Estimates for ideal, clean interfaces

formula, functional, remark, work of separation [J/m²]
ZrRu (100)/AgI (100) junction, ML-r2SCAN+rVV10, this method failed a lab check: work of separation, 1.95
Ti (10-11)/Cu3Al (100) junction, ML-r2SCAN+rVV10, -, 3.72
V2O5 (001)/PbI2 (0001) junction, ML-r2SCAN+rVV10, -, 0.17
Ta (110) deposited on CoSi2 (110), ML-r2SCAN+rVV10, "this method has passed no lab check, and failed one on pairs that react", 4.44
HfH2 (101)/Sr2TiO4 (110) junction, ML-r2SCAN+rVV10, this method failed a lab check: work of separation, 1.24
PtSe2 (0001)/LaPt2 (111) junction, ML-r2SCAN+rVV10, -, 1.7
Pt2Si (112)/cubic GaN (110) junction, ML-r2SCAN+rVV10, this method failed a lab check: work of separation, 2.19
Pm-3m ZrRu(100) on Pmn21 AgCd2GaS4(010), ML-r2SCAN+rVV10, this method failed a lab check: work of separation, 2.21
RhF3 (01-12)/WS2 (0001) junction, ML-r2SCAN+rVV10, -, 0.37
Cmcm Zr3AlN(001) on Fm-3m CsF(100), ML-r2SCAN+rVV10, this method failed a lab check: work of separation, 0.72
Co2MnGe (110)/Pt3Si (10-1) junction, ML-r2SCAN+rVV10, -, 3.44
YbIn (111)/Nb (110) junction, ML-r2SCAN+rVV10, -, 2.58
LaPt2 (111)/AlAs (110) junction, ML-r2SCAN+rVV10, this method failed a lab check: work of separation, 1.93
Ge (100)/CoAsS (010) junction, ML-r2SCAN+rVV10, -, 1.69
YB4 (110)/Ni3Sn4 (100) junction, ML-r2SCAN+rVV10, -, 3.25
Pb2ZrTiO6 (100) [perovskite (110)]/BaSnO3 (110) junction, ML-r2SCAN+rVV10, -, 3.04
CaGa2As2 (10-14)/TlF (100) junction, ML-r2SCAN+rVV10, -, 0.35
Pm-3m ZrRu(110) on Fm-3m PrH2(111), ML-r2SCAN+rVV10, -, 2.31
YIr2 (110)/RbLaS2 (10-14) junction, ML-r2SCAN+rVV10, this method failed a lab check: work of separation, 1.6
Ta2C (0001)/HfIr3 (111) junction, ML-r2SCAN+rVV10, -, 6.07
Nb3S4 (10-10)/Li3Sb (110) junction, ML-r2SCAN+rVV10, this method failed a lab check: work of separation, 1.22
Ti3AlC (100)/Nb3Sn (100) junction, ML-r2SCAN+rVV10, -, 3.31
Fm-3m TiN(100) on P-421c Pd4S(110), ML-r2SCAN+rVV10, -, 2.37
P63/mmc Pt2Si3(10-10) on Pnma YCuS2(100), ML-r2SCAN+rVV10, this method failed a lab check: work of separation, 0.87
Fm-3m Pb(111) on Fm-3m Li2Te(110), ML-r2SCAN+rVV10, this method failed a lab check: work of separation, 0.4
ThIr5 (0001)/RuB2 (100) junction, ML-r2SCAN+rVV10, -, 5.21
ScNi2 (111)/Sb2Te (0001) junction, ML-r2SCAN+rVV10, -, 2.12
NaNO3 (11-20)/Ag2SeO4 (001) junction, ML-r2SCAN+rVV10, -, 0.52
Zr5Si3 (10-10)/cubic ZnS (110) junction, ML-r2SCAN+rVV10, this method failed a lab check: work of separation, 2.32
P-31c Ti6O(0001) on C2/m TaAs2(10-1), ML-r2SCAN+rVV10, -, 3.31
I4/mcm V5Si3(101) on Pbcn W2C(010), ML-r2SCAN+rVV10, -, 5.76
AgGaS2 (101)/InGaO3 (11-20) junction, ML-r2SCAN+rVV10, -, 1.01